These calculated values have been blurred a little, so none is exact

| crystal | case | functional | neutral complex dissociation energy [eV] |
|---|---|---|---|
| 4H-SiC | P occupying one Si site with a single Cl atom replacing C as its nearest neighbour | approximate HSE06 | 2.19 |